Rough figures, taken from calculations and perturbed at random.

For a system consisting of amorphous HfO2 with a crystalline W metal gate (remark: a learned potential made the glass), the approximate DFT (r2SCAN) unrelaxed work of separation is 3.12 J/m².
Evaluating the binding energy (positive if they attract) (Fermi level at the valence band's top) for the P_Te–As_Te center in zinc-blende cadmium telluride (remark: the host may rearrange around As_Te(+1); the host may rearrange around P_Te(+1)) with approximate hybrid DFT (HSE06) gives about 1.01 eV.
The electron barrier from the lower sheet into the upper for the ScOBr/CdBr2 vdW heterojunction, according to approximate r2SCAN+rVV10 with HSE06 band edges, is 0.6 eV.
In the approximate hybrid DFT (HSE06) description of P on Si's site next to interstitial H in HfSiO4 (I41/amd), the binding energy (positive if they attract) (Fermi level at mid-gap) is -0.02 eV.
Note on the B_Ge–As_Si center in zinc-blende Si0.5Ge0.5 (modeled as an ordered alloy): binding energy (positive if they attract) (Fermi level at the conduction band's bottom) with approximate hybrid DFT (HSE06) is 0.51 eV.
[approximate r2SCAN+rVV10] The unrelaxed work of separation for 1L-InSe on a Cu(100) electrode is about 0.69 J/m².
Within approximate DFT (r2SCAN), the vacancy formation energy for vacancy-mediated Cu diffusion on the Al sublattice in fcc aluminum comes to 0.7 eV.
The entry for Pt on Si's site next to Zn on Si's site in diamond cubic Si (Fd-3m) records the approximate hybrid DFT (HSE06) binding energy (positive if they attract) (between neutral defects) as 1.9 eV.
Estimated electron barrier from the lower sheet into the upper for the arsenene/SnSe2 vdW heterojunction (approximate r2SCAN+rVV10 with HSE06 band edges): about 1.4 eV.
The table lists the approximate hybrid DFT (HSE06) transition level below conduction band (-1/-3) for the F_i–Si_Zr center in m-zirconia (remark: some electrons of Si_Zr–F_i(-3) may be the host's own; Si_Zr–F_i can rearrange into a lower defect) as about -0.14 eV.
For high-temperature BaSiO3(001) deposited on InSe(0001) (P63/mmc), the approximate r2SCAN+rVV10 with HSE06 band edges valence offset (film less substrate) is -0.73 eV.
For tin occupying Ge or Si lattice sites at the interface of Si0.5Ge0.5 on (111)-oriented silicon (0.65 × 10¹⁴ atoms per square centimeter) (remark: the alloy is an ordered stand-in), the segregation energy (from the interior of Si) expected from approximate DFT (r2SCAN) is -0.1 eV.
Approximate hybrid DFT (HSE06) | the Fe_Ga–C_Ga center in wurtzite gallium nitride | transition level above valence band (+1/0) | 2.16 eV
The predicted electron barrier from the first layer into the second for the SrSnxTi1−xO3 (x = 0.25)–La0.5Bi0.5Ga0.75Sc0.25O3 heterointerface grown on NdGaO3(001) (remark: this method failed a lab check: barrier for electrons), using approximate dielectric-dependent hybrid with spin–orbit coupling, is 1.03 eV.
Approximate DFT (r2SCAN) predicts the transition level above valence band (+2/+1) for the V_Si–Mg_Si center in 4H-silicon carbide (P63mc, hexagonal) (remark: Mg_Si–v_Si(+2) can rearrange into a lower defect; Mg_Si–v_Si can rearrange into a lower defect; at or just beyond a band edge in HSE06) to be -0.38 eV.
What does approximate PBE0 give for the binding energy (positive if they attract) (v_Ge(0) + H_i(+1) → v_Ge–H_i(+1)) of a vacancy of Ge next to interstitial H in α-quartz GeO2 (P3121) (remark: v_Ge–H_i(+1) can rearrange into a lower defect; v_Ge–H_i can rearrange into a lower defect; v_Ge can rearrange into a lower defect)? 1.65 eV.
